Compound, Functional, Remark, Electron barrier [eV]
Co (10-10)/1L GeSe junction, ML-r2SCAN+rVV10 with HSE06 band edges, this method failed a lab check, 0.82
In (101)/1L MoSSe (S side down) junction, ML-r2SCAN+rVV10 with HSE06 band edges, this method failed a lab check, 0.18